Ga$_{4}$CdP$_{4}$S (No. 160), C-for-P substitution (C$_{\mathrm{P}}$) by ML-r2SCAN with HSE06 band edges (remark: further charges may be stable) => (0/1−) charge transition level above the VBM 0.05 eV
trigonal BaPdTeO6 (P312, no. 149), Sm substituting for Pd by ML-r2SCAN with HSE06 band edges (remark: further charges may be stable; 4f levels left out) => (0/1−) charge transition level above the VBM 1.05 eV